Machine-learning estimates for materials that may not exist.

1. bilayer VCl₃: ML-r2SCAN+rVV10 (remark: this method failed a lab check) interfacial work of separation 0.199 J/m^2
2. Sr₄Eu₃TlAg₄F₂₄ (P1̄): ML-HSE estimated band gap 1.57 eV